# Properties predicted by machine learning for known or invented materials

compound & symmetry & method & lowest plasmon [eV] \\
\hline
Mg3Al4Ga6Ag9Pd2 & P3m1, No. 156 & ML-r2SCAN & 12 \\
CaPdGa2As2 & Pmma, No. 51 & ML-r2SCAN & 15 \\
YCu8Ga3 & R3m & ML-r2SCAN & 14 \\
Co4CaSi3 & Pm, No. 6 & ML-r2SCAN & 18 \\